All results below come from a machine-learned surrogate that estimates what the named method would give; none is a calculation or measurement. Some random noise has been added.

In estimated HSE06, the defect-pair binding energy associated with the defect formed when the Zn monovacancy captures an interstitial Fe atom in ZnO (remark: all defects neutral) is 5.6 eV.
Estimated HSE06 puts the defect-pair binding energy for the 1NN complex of an interstitial Sc atom with Ge at a site normally held by Sn in SnO2 (remark: all defects neutral) at 1.77 eV.
The estimated HSE06 data give the binding energy (energy released when two neutral defects form a neutral pair) for a pair of adjacent defects in monolayer WSe2 comprising an added C atom on top of the layer and one Fe atom adsorbed on the sheet as 1.8 eV.
Applied to one Zn atom adsorbed on the sheet and O at a site normally held by Se side by side in monolayer WSe2, estimated HSE06 gives the pairing energy (isolated neutral defects minus neutral pair, positive if bound) as 1.0 eV.
The predicted defect-pair binding energy for a single P atom replacing Al and an extra Pt atom between lattice sites in adjacent positions in the θ-Al2O3 lattice (remark: all defects neutral), using estimated HSE06, is 1.82 eV.
Estimated HSE06 | one Ca atom in place of a host Ga atom immediately neighbouring an extra S atom between lattice sites in GaP (F-43m) | neutral-state binding energy | 1.0 eV
If you need the neutral binding energy (referenced to the two isolated neutral defects, positive if pairing is favoured) for Si3N4 in which a single Si vacancy has captured Mn at an interstitial site, estimated HSE06 gives 9.6 eV.
Within estimated HSE06, the neutral binding energy (referenced to the two isolated neutral defects, positive if pairing is favoured) for a pair of adjacent defects in bulk hexagonal BN comprising Ru at a site normally held by B and the W-on-B substitution comes to about 1.9 eV.
The value we adopt for the estimated HSE06 binding energy (drop in energy from two distant neutral defects to one neutral pair) of interstitial Sc adjacent to interstitial Ni in orthorhombic Si2N2O is about 1.8 eV.
In this work, the defect-pair binding energy for a defect pair in zinc-blende InP with the H_P substitutional defect next to an extra O atom between lattice sites (remark: all defects neutral) at the estimated HSE06 level is about 2.1 eV.
In the estimated HSE06 description of N occupying one O site in the first coordination shell of Mn substituting for Al in α-Al2O3 (remark: all defects neutral), the binding energy is about 1.41 eV.
System: a single Ca atom replacing Al in the first coordination shell of O occupying one As site in AlAs (F-43m) (remark: all defects neutral); functional: estimated HSE06; pair binding energy: 3.1 eV.
